# Output of a DFT surrogate for known or invented materials

When Ca$_{3}$Ni$_{4}$As$_{4}$ (Pmmm) is calculated with ML-r2SCAN+rVV10, the plasma energy ħω_p is 3.2 eV.

When Ni3CoAl2 (P4/mmm) is calculated with ML-DFT (r2SCAN), the plasma energy ħω_p is 5.0 eV.

We ran ML-r2SCAN+U on Cr$_{2}$WO$_{4}$Cl$_{4}$ (I4$_{1}$/amd) and found that its CBM effective mass is 3 m_0.

When Ga$_{10}$Ge$_{2}$Pd$_{2}$Au$_{3}$ (C2/m) is calculated with ML-DFT (r2SCAN), the estimated E$_{gap}$ is 0.0 eV.

When Li$_{4}$Ni$_{3}$Ge$_{3}$Sb$_{2}$O$_{16}$ (C2/m) is calculated with ML-r2SCAN+U, the modulus of rigidity (G) is 75 GPa.

When YMg2Nb2AsO10 (P21/c) is calculated with ML-hybrid DFT (HSE06), the ε(0) is 18.

When the a-SiO$_{2}$/a-HfO$_{2}$ interface with Gd–La oxide interlayer (cation ratio 50:50, total cation dose 10.9×10¹⁴ cm⁻²) is calculated with ML-DFT (r2SCAN) (remark: a learned potential made the glass; this method failed a lab check; the HfO2 is largely crystalline), the V$_{t}$ shift is -0.56 V.

We ran ML-r2SCAN+rVV10 with HSE06 band edges on the monolayer WSi$_{2}$N$_{4}$/AuAl$_{2}$(111) interface (remark: this method failed a lab check) and found that its electron Schottky barrier is 1.0 eV.

When a $\mathrm{Cl_{Se}}$ center in ZrSe$_{3}$ (P2$_{1}$/m) is calculated with ML-r2SCAN+rVV10 with HSE06 band edges (remark: further charges may be stable), the (1+/0) donor level above the valence band is 1.0 eV.

When the fluorite-type NiSi$_{2}$(110)/cubic Cs$_{2}$SnCl$_{6}$(100) interface is calculated with ML-r2SCAN+rVV10 with HSE06 band edges (remark: this method failed a lab check), the electron Schottky barrier is 1.6 eV.

When NaNbSeS (P6$_{3}$mc) is calculated with ML-r2SCAN+rVV10, the isotopically pure average lattice thermal conductivity at 300 K (r2SCAN, BTE) is 11 W m-1 K-1.

When the (01-11) surface of Ba3CaTc2N6 (P-3m1) (from the bulk band edges) is calculated with ML-hybrid DFT (HSE06), the ionization potential is 3.1 eV.

When RbBiMo$_{2}$O$_{8}$ (P2$_{1}$/c) is calculated with ML-DFT (r2SCAN), the m$_{h}$ is 2.8 m_0.

We ran ML-r2SCAN+rVV10 on amorphous As20Si25Te42Se13 (remark: a learned potential made the glass) and found that its elastic modulus is 18 GPa.

We ran ML-r2SCAN+rVV10 on SrAg$_{3}$Nb$_{2}$ (C2/m) and found that its plasma energy ħω_p is 3.0 eV.

We ran ML-DFT (r2SCAN) on V3Ga3Ru8Pt3Au2 (Cmm2) and found that its plasma energy ħω_p is 3.1 eV.

We ran ML-r2SCAN and r2SCAN+rVV10 on ordered Ga$_{0.875}$In$_{0.125}$Sb (F-43m) and found that its optical dielectric constant is 16.

When the diamond(111)/YAg interface is calculated with ML-r2SCAN with HSE06 band edges (remark: this method failed a lab check), the electron Schottky barrier is 4.2 eV.

When a Sb(0001) coating on V-ended SrVO$_{3}$(001) (cubic perovskite structure) is calculated with ML-r2SCAN+rVV10 (remark: this method failed a lab check), the work of separation is 0.5 J/m^2.

When Pnma Sb2Se3(100) on Pnma ScAlO3(001), fit 2 is calculated with ML-r2SCAN+rVV10 with HSE06 band edges, the valence-band edge of the film above that of the substrate is 2.0 eV.

When LaIn$_{3}$ (I4/mmm) is calculated with ML-r2SCAN+rVV10, the modulus of rigidity (G) is 32 GPa.

When KTa0.75Sb0.25O3/LaScO3 on YInO3(001) is calculated with an ML model of a dielectric-dependent hybrid + SOC (remark: this method failed a lab check), the valence-band edge of the first layer above that of the second layer is -0.3 eV.

When a $\mathrm{Sb_{Al}}$ center in AlSb is calculated with ML-r2SCAN with HSE06 band edges (remark: further charges may be stable), the (1+/0) donor level above the valence band is 0.9 eV.

When the monolayer PdSe$_{2}$/TiSe$_{2}$ interface is calculated with ML-r2SCAN+rVV10 with HSE06 band edges (remark: this method failed a lab check), the electron Schottky barrier is 1.6 eV.